Surrogate-model predictions

Task: estimate the ML-r2SCAN+rVV10 result for a hexagonal YCu<sub>5</sub>(0001)/tetragonal NaMgAs(001) junction (remark: this method failed a lab check: work of separation).
Answer: work of separation 0.93 J m⁻²

Task: estimate the ML-r2SCAN+rVV10 result for a hexagonal MoTe<sub>2</sub>(0001)/rhombohedral RbNdO<sub>2</sub>(0001) junction.
Answer: work of separation 0.29 J m⁻²

Task: estimate the ML-r2SCAN+rVV10 result for an orthorhombic SrSn(010)/trigonal Ta<sub>2</sub>C(10-10) junction.
Answer: work of separation 2.23 J m⁻²

Task: estimate the ML-r2SCAN+rVV10 result for a cubic YNi<sub>2</sub>(111)/cubic AuZn(111) junction.
Answer: work of separation 3.37 J m⁻²

Q: What does ML-r2SCAN+rVV10 give for a cubic Co<sub>2</sub>MnGe(110)/cubic Cu(110) junction?
A: The work of separation is 3.3 J m⁻².

Q: What does ML-r2SCAN+rVV10 give for a cubic Cu(111)/tetragonal Fe<sub>2</sub>B(211) junction?
A: The work of separation is 3.61 J m⁻².

Task: estimate the ML-r2SCAN+rVV10 result for an orthorhombic Pt<sub>2</sub>Ge<sub>3</sub>(001)/hexagonal NiSb(10-10) junction.
Answer: work of separation 1.54 J m⁻²

Task: estimate the ML-r2SCAN+rVV10 result for a tetragonal OsAl<sub>2</sub>(001)/orthorhombic ZnCl<sub>2</sub>(110) junction.
Answer: work of separation 0.96 J m⁻²

Q: What does ML-r2SCAN+rVV10 give for a cubic SrHg(100)/orthorhombic CrB<sub>4</sub>(101) junction?
A: The work of separation is 2.61 J m⁻².

Task: estimate the ML-r2SCAN+rVV10 result for a cubic GaAs(110)/tetragonal CdSnP<sub>2</sub>(110) junction.
Answer: work of separation 1.67 J m⁻²

Q: What does ML-r2SCAN+rVV10 give for a monoclinic TaSe<sub>3</sub>(001)/cubic Li<sub>2</sub>Se(110) junction (remark: this method failed a lab check: work of separation)?
A: The work of separation is 0.34 J m⁻².

Task: estimate the ML-r2SCAN+rVV10 result for a trigonal PtSe<sub>2</sub>(0001)/monoclinic TaTe<sub>2</sub>(20-1) junction.
Answer: work of separation 0.39 J m⁻²

Q: What does ML-r2SCAN+rVV10 give for an orthorhombic ZrGe(110)/tetragonal CaHBr(001) junction (remark: this method failed a lab check: work of separation)?
A: The work of separation is 0.3 J m⁻².

Q: What does ML-r2SCAN+rVV10 give for a hexagonal ThNi<sub>2</sub>(0001)/hexagonal Nb<sub>2</sub>GaC(0001) junction?
A: The work of separation is 4.98 J m⁻².

Task: estimate the ML-r2SCAN+rVV10 result for an orthorhombic Cu<sub>3</sub>Al(001)/hexagonal Re(10-10) junction.
Answer: work of separation 3.73 J m⁻²

Q: What does ML-r2SCAN+rVV10 give for a hexagonal ZrTe(10-11)/tetragonal NiSi<sub>3</sub>P<sub>4</sub>(102) junction (remark: this method failed a lab check: work of separation)?
A: The work of separation is 2.06 J m⁻².

Q: What does ML-r2SCAN+rVV10 give for Pm-3m NiAl(110) on F-43m Li2AgSb(110) (remark: this method failed a lab check: work of separation)?
A: The work of separation is 1.66 J m⁻².

Task: estimate the ML-r2SCAN+rVV10 result for Pnma MoGe2(100) on Pm-3m YZn(100).
Answer: work of separation 3.38 J m⁻²

Q: What does ML-r2SCAN+rVV10 give for C2/m CoGe(001) on Im-3m K(100)?
A: The work of separation is 1.16 J m⁻².

Q: What does ML-r2SCAN+rVV10 give for I4/mmm Ba2ZrS4(001) on F-43m NdPdBi(110)?
A: The work of separation is 0.83 J m⁻².

Q: What does ML-r2SCAN+rVV10 give for a tetragonal Pd<sub>4</sub>Se(110)/tetragonal Gd<sub>2</sub>BiO<sub>2</sub>(001) junction?
A: The work of separation is 3.34 J m⁻².

Task: estimate the ML-r2SCAN+rVV10 result for a cubic GaP(111)A/cubic PbSe(111) junction.
Answer: work of separation 0.67 J m⁻²

Q: What does ML-r2SCAN+rVV10 give for an orthorhombic CaSnO<sub>3</sub>(100)/monoclinic SrNb<sub>2</sub>O<sub>6</sub>(010) junction?
A: The work of separation is 2.13 J m⁻².

Q: What does ML-r2SCAN+rVV10 give for a hexagonal YGa<sub>2</sub>(0001)/monoclinic V<sub>2</sub>O<sub>5</sub>(001) junction (remark: this method failed a lab check: work of separation)?
A: The work of separation is 4.68 J m⁻².

Task: estimate the ML-r2SCAN+rVV10 result for a cubic RbCl(100)/cubic Cs<sub>2</sub>PbCl<sub>6</sub>(100) junction.
Answer: work of separation 0.15 J m⁻²

Q: What does ML-r2SCAN+rVV10 give for a hexagonal TiSe(10-10)/orthorhombic K<sub>2</sub>Se<sub>3</sub>(010) junction (remark: this method failed a lab check: work of separation)?
A: The work of separation is 1.46 J m⁻².

Task: estimate the ML-r2SCAN+rVV10 result for an orthorhombic CoGe<sub>2</sub>(110)/orthorhombic FeB(001) junction.
Answer: work of separation 3.68 J m⁻²

Q: What does ML-r2SCAN+rVV10 give for an Ir(001)/La<sub>2</sub>SiO<sub>5</sub>(−101) stack (remark: this method failed a lab check: a work of adhesion's change between two substrates)?
A: The work of separation is 1.28 J m⁻².

Task: estimate the ML-r2SCAN+rVV10 result for a cubic LaPd<sub>3</sub>(100)/cubic CsCl(100) junction (remark: this method failed a lab check: work of separation).
Answer: work of separation 0.61 J m⁻²

Task: estimate the ML-r2SCAN+rVV10 result for a rhombohedral ZnSnF<sub>6</sub>(01-12)/cubic GaN(110) junction.
Answer: work of separation 0.85 J m⁻²

Task: estimate the ML-r2SCAN+rVV10 result for an orthorhombic TaB(001)/rhombohedral GaF<sub>3</sub>(0001) junction (remark: this method failed a lab check: work of separation).
Answer: work of separation 2.94 J m⁻²

Q: What does ML-r2SCAN+rVV10 give for a TiSi<sub>2</sub>(001) [Fddd]/cubic Rb<sub>2</sub>Se(111) junction (remark: this method failed a lab check: work of separation)?
A: The work of separation is 0.4 J m⁻².